* amorphous Be0.8Al0.2O1.2 on GaN: ML-r2SCAN with hybrid band edges (remark: a learned potential made the glass; this method failed a lab check) conduction-edge offset (insulator relative to the semiconductor) 3.04 eV
* stack with a mixed oxide of cerium (50%) and indium (50%) between amorphous SiO2 and amorphous HfO2: ML-r2SCAN (remark: a learned potential made the glass; this method failed a lab check; the HfO2 is largely crystalline) threshold-voltage change (ΔVTH) -0.341 V